ML estimates for known or invented materials (not first-principles results)

Compound & Symmetry & System & Functional & Remark & Result \\
\hline
PbTiO3/LaScO3 on LSAT(001) & - & - & an ML model of a dielectric-dependent hybrid+SOC & this method failed a lab check & electron barrier from the first layer into the second 2.80 eV \\
yttrium iron molybdenum oxide (Y$_{18}$FeMo$_5$O$_{36}$) & P-3, #147 & - & ML-HSE06 & - & electronic permittivity 4.21 \\
Sr$_2$TeF$_2$ & I4/mmm, #139 & - & ML-r²SCAN & - & mean lattice thermal conductivity with one isotope of each element at 300 K by the Boltzmann equation in r2SCAN 3.9 W/(m K) \\
Cs3Ca2YSe6 & C2/m & - & ML-r2SCAN+rVV10 & - & electron effective mass 0.82 m_e \\
hafnium oxide (Hf$_{11}$O$_{12}$) & P-1, #2 & - & ML-r2SCAN+rVV10 & - & shear modulus 120 GPa \\
chromium tantalum oxide (CrTa$_3$O$_8$) & P-6m2, #187 & - & ML-r2SCAN+rVV10 & - & shear modulus 87 GPa \\
C$_2$H$_{10}$O$_3$S & P2$_1$/c, #14 & Rh substituting for S (RhS) & ML-r2SCAN with HSE06 band edges & further charges may be stable & transition level above valence band (0/-1) 3.63 eV \\
Sb(0001) on top of S-terminated 211 MAX-structured Ti$_2$SC(0001) & - & - & ML-r2SCAN+rVV10 & this method failed a lab check & work of separation 0.61 J/m² \\
calcium tungsten oxide (CaWO$_4$) & Pc, #7 & (1 0 0) facet & ML-r²SCAN & - & ionization potential 7.25 eV \\
crystalline Al3ZrN4 on amorphous HfSiO4 & - & - & ML-r²SCAN & a learned potential made the glass & unrelaxed work of separation 2.02 J/m² \\
GeO$_2$(100) (P4$_2$/mnm) grown on LaOF(001) (P4/nmm) & - & - & ML-r2SCAN+rVV10 & this method failed a lab check & work of separation 1.45 J/m² \\
Fm-3m CoSi2(110) on Pn-3m Cu2O(110) & - & - & ML-r2SCAN+rVV10 with HSE06 band edges & this method failed a lab check & electron barrier 1.04 eV \\
InGaMo4H2O16 & P-1 & - & ML-r²SCAN & without LO-TO splitting & highest zone-center phonon 3199 cm-1 \\
amorphous Ge35Sb18Se47 & - & - & ML-r2SCAN+rVV10 & a learned potential made the glass & density 5.00 g/cm³ \\
NaZn2Ge8Bi2P4 & I41/amd & - & ML-r2SCAN+rVV10 & - & plasma frequency 2.35 eV \\
RbBr(100) (Fm-3m)/PbS(100) (Fm-3m) heterojunction & - & - & ML-r2SCAN+rVV10 with HSE06 band edges & - & valence offset (film less substrate) -2.61 eV \\
Hf$_2$Au on top of c-BN(110) & - & - & ML-r2SCAN with HSE06 band edges & this method failed a lab check & electron barrier 3.17 eV \\
Ir(111) on top of W-terminated CuAl2-structured W$_2$B(001) & - & - & ML-r2SCAN+rVV10 & this method failed a lab check & work of separation 6.35 J/m² \\
LiZnSbIr$_2$ & Cm, #8 & - & ML-r2SCAN+rVV10 & - & shear modulus 56 GPa \\
K(BF4)Xe2 & I-4 & - & ML-r2SCAN+rVV10 & - & bulk modulus 13.0 GPa \\
intermetallic Sr$_3$MgPd & Cm, #8 & (1 1 -1) facet & ML-r²SCAN & - & work function 2.58 eV \\
MoSeS & P-6m2 & S vacancy, in the growth that favours it most & ML-r2SCAN+rVV10 with HSE06 band edges & further charges may be stable & formation energy with Fermi level in mid gap 1.93 eV \\
InAsS$_3$ & Pnma, #62 & - & ML-r2SCAN+rVV10 & - & formation energy -0.43 eV/atom \\
CdGeAs$_2$ & I-42d, #122 & P substituting for Ge (PGe), defect formation energy minimized over growth conditions & ML-r2SCAN+rVV10 with HSE06 band edges & further charges may be stable & formation energy with Fermi level in mid gap 0.58 eV \\
chromium iron silicide (CrFe$_3$Si$_2$) & P-3m1, #164 & (01-13) facet & ML-r²SCAN & - & surface energy 2.37 J/m2 \\
intermetallic Au$_3$Rh$_4$ & Cmcm, #63 & - & ML-r²SCAN & - & formation energy 0.11 eV/atom \\
amorphous P24Se76 & - & - & ML-r2SCAN+rVV10 & a learned potential made the glass & Young's modulus 13.7 GPa \\
Ta$_3$PSi & Pmc2$_1$, #26 & - & ML-r²SCAN & - & bulk modulus 226 GPa \\
barium oxide (BaO$_2$) & P2$_1$/c, #14 & (1 0 -2) facet & ML-r²SCAN & - & surface energy 0.41 J/m2 \\
glassy titanium tin germanium oxide (Sn/(Ti+Sn+Ge) = 0.3, Ge/(Ti+Sn+Ge) = 0.25) & - & - & ML-r²SCAN & a learned potential made the glass & static dielectric constant 16.0 \\
P in Cu at 650 K & - & - & ML-r²SCAN & - & free energy of segregation to grain boundaries -0.85 eV \\
intermetallic Ag$_6$MnV$_2$ & C2/c, #15 & silver–vanadium anti-site defect pair, charge: 0 & ML-r²SCAN & - & energy to exchange two nearby atoms 0.29 eV \\